Estimates, from a fitted model

# ML-estimated thermal conductivity [W/(cm K)]; ML-estimated Debye temperature [K]
Cs3Bi2I6Br3 | 0.00201 111
lithium yttrium erbium fluoride (LiY0.96Er0.04F4) [I4_1/a] | 0.053 425
cesium tin lead fluoride (CsSnPbF5) | 0.0059 180
calcium strontium copper oxide (Ca0.84Sr0.16CuO2) | 0.0418 448
yttrium nickel phosphide (YNiP) | 0.152 389
barium gallate | 0.0367 356
CsF4In | 0.0193 242
La6YAgGe3Se17 | 0.0069 232
lithium aluminum disulfide | 0.104 420
Cs6Ho21Se34F | 0.0118 194
ClS0.78Se1.17 | 0.0129 156
magnesium arsenide (MgAs) | 0.0234 323
BeGeAs2 | 0.371 410
Lu2Sn5Au3 | 0.188 199
K9La13O24 | 0.0251 328
sodium thallium bromide (NaTlBr2) | 0.00474 140
copper diiodide | 0.0148 134
yttrium palladium nickel antimonide (YPd0.95Ni0.05Sb) | 0.0201 284
PbAl2Si2S8 | 0.0099 267
potassium yttrium iridium bromide (K2YIrBr9) | 0.00501 116
sodium neodymium titanium oxide (NaNdTi2O6) [R-3c] | 0.0218 562
Ce4Si3Se12 | 0.0096 221
titanium iron antimonide (Ti6FeSb2) | 0.096 370
lithium yttrium erbium fluoride (LiY0.97Er0.03F4) | 0.053 426